{"compound": "amorphous Si0.609C0.391:H (8 at.% H, mass density 2.329 g cm⁻³)", "method": "ML-r2SCAN+rVV10", "remark": "a learned potential made the glass", "per-atom formation energy [eV/atom]": 0.25}
{"compound": "amorphous Se-Ga-In (21 at.% Ga and 15 at.% In, balance Se)", "method": "ML-r2SCAN+rVV10", "remark": "a learned potential made the glass", "per-atom formation energy [eV/atom]": -0.54}
{"compound": "amorphous La-Ca-Ti (32 at.% Ca and 21 at.% Ti, balance La)", "method": "ML-r2SCAN", "remark": "a learned potential made the glass", "per-atom formation energy [eV/atom]": 0.20}
{"compound": "amorphous Se-Sb-Ge (37 at.% Sb and 6 at.% Ge, balance Se)", "method": "ML-r2SCAN+rVV10", "remark": "a learned potential made the glass", "per-atom formation energy [eV/atom]": -0.17}